TaNiNdBaO6 (space group P-1); ML-r2SCAN+U (remark: 4f levels left out); estimated band gap Eg: 4.0 eV
BaSrMgP2 (space group Cmc21); ML-r2SCAN+rVV10; Tr(κL)/3 of the isotopically pure material at 300 K (BTE, r2SCAN functional): 2.8 W/mK
InTl3Ti2O10 (space group P-4m2), Kr interstitial defect; an ML model of the study of a defect (r2SCAN, against HSE06's band edges) (remark: further charges may be stable); E_f(defect) at EF = (EV + EC)/2 for the most favorable chemical potentials: 3.6 eV
PGeTe3 (space group R-3); ML-r2SCAN+rVV10; shear modulus: 13 GPa
Al2GaCoO6 (space group R3); ML-r2SCAN+U; bulk modulus: 254 GPa
OsTcTaGe(2 1 0) slab (space group F-43m); ML-r2SCAN+rVV10; surface energy: 3.1 J/m²
aluminum orthovanadate (space group C2221); ML-r2SCAN; hole effective mass: 4 mₑ
AlGa2Sb3 (space group I-4m2), Ga vacancy; ML-r2SCAN+rVV10 with HSE06 band edges (remark: further charges may be stable); ε(−1/0) − Ev: 0.0 eV
ordered SrTe0.5Se0.5 (space group R-3m); ML-r2SCAN+rVV10; electron band mass: 0.4 mₑ
AlBPN (space group R3m), at 300 kelvin; ML-r2SCAN; lattice contribution to thermal conductivity in the isotopically pure limit: 162 W/mK
Ti7V9N18 (space group R-3m); ML-r2SCAN; bulk modulus: 293 GPa
AlGaN2(000-1)–PdGe interface; ML-r2SCAN; interfacial energy σ: 2.0 J/m²
GaAs1−xPx (x = 0.875)–In0.125Al0.0625Ga0.8125As0.375P0.625 heterointerface (substrate: In0.125Al0.875As(001)); ML-HSE06 + SOC (remark: this method failed a lab check); Ev(GaAs0.125P0.875) - Ev(In0.125Al0.0625Ga0.8125As0.375P0.625): 0.0 eV
monolayer ZrS2 on TiN(110); ML-r2SCAN+rVV10 with HSE06 band edges (remark: this method failed a lab check); barrier height ΦBn: 0.3 eV
amorphous Ge0.18As0.1S0.72; an ML model of a learned potential; mass density: 2.4 g/cm^3
LaAlxSc1−xO3 (x = 0.25)–KTaxNb1−xO3 (x = 0.75) heterointerface (substrate: K0.5Ag0.5NbO3(001)); an ML model of a dielectric-dependent hybrid + SOC (remark: this method failed a lab check); Ec(KTa0.75Nb0.25O3) - Ec(LaAl0.25Sc0.75O3): -2.9 eV
VTa2N4 (space group I-4m2); ML-r2SCAN (remark: without LO-TO splitting); highest optical phonon frequency at Γ: 715 cm^-1
MnBeCu2S4(0 1 0) slab (space group Cc); ML-RPBE; RPBE-calculated hydrogen adsorption energy ΔE_H*: -0.1 eV
InP–Zn0.3125Cd0.6875S0.75Se0.25 heterointerface (substrate: AlAs(001)); ML-HSE06 + SOC (remark: this method failed a lab check); Ev(InP) - Ev(Zn0.3125Cd0.6875S0.75Se0.25): 0.9 eV
Sc2MgAl (space group Pmc21), (013) surface; ML-r2SCAN; work function φ: 3.7 eV
Nb3IrS8 in bilayer form; ML-r2SCAN+rVV10 (remark: this method failed a lab check); work of adhesion: 0.35 J/m²
amorphous Zr0.37P0.25B0.23Si0.15O2.01; ML-r2SCAN with HSE06's shift (remark: a learned potential made the glass; this method failed a lab check); estimated optical band gap (Tauc): 5.7 eV
I41md NbAs(001)/R3m KNO3(11-20) stack; ML-r2SCAN+rVV10 with HSE06 band edges (remark: this method failed a lab check); barrier height ΦBn: 0.9 eV
AgYSrTe3 (space group P21/m), at 300 kelvin; ML-r2SCAN+rVV10; lattice contribution to thermal conductivity in the isotopically pure limit: 1.2 W/mK